Estimates, from a fitted model

Columns: ML-estimated formation enthalpy [eV/atom]; ML-estimated bulk modulus [gigapascals]; ML-estimated rigidity modulus [gigapascals]; ML-estimated melting point [K]
tungsten oxide WO₄ | -1.57 30.2 22.1 667
hafnium zinc oxide HfZn₂O₄ | -2.68 160 63 1958
Sb₂Te₂.₅₁Se₀.₄₉ | -0.15 39.1 19.1 862
nickel zinc oxide Ni₀.₂₅Zn₀.₇₅O (#225) | -1.62 175 73 1889
CrLi₃NO₃ | -1.88 59 36.3 1354
intermetallic HfAl₁.₉₅Zn₁.₀₅ | -0.44 110 78 1584
sodium sulfide Na₇S₄ | -1.24 31.9 17.7 1332
intermetallic CeInNi₅ | -0.34 134 54 1467
aluminum tin carbide Al₄Sn₂.₂₅C₀.₇₅ | -0.01 75 40.8 866
Ca2MgN2 | -0.94 86 49.7 1624
HgTePt5 | -0.13 170 42.9 1344
EuCaSn | -0.82 34.5 24.3 1596
LuErO4 | -3.38 170 74 2270
cesium tetrafluoroberyllate | -3.32 22.4 10.0 813
Al₃O₁₅P₃Sm₂ | -3.29 106 58 1594
rubidium potassium lanthanum chloride Rb₂KLaCl₆ | -2.43 16.0 7.6 992
Fe₄HO₂₀Sm₉ | -3.09 150 58 2008
lanthanum cadmium phosphide La₇Cd₂P₆ | -1.40 70 35.7 1808
AsCaK₃O₅ | -2.21 47.3 22.8 1358
vanadium carbide V₅C₂ | -0.47 235 111 2232
Sr3Zn2Si2O9 | -3.01 101 49.1 1815
BrCl₄Pb | -0.64 11.5 5.2 370
intermetallic InPt | -0.55 138 49.4 1519
intermetallic Y₃Co₄ | -0.22 84 25.7 1256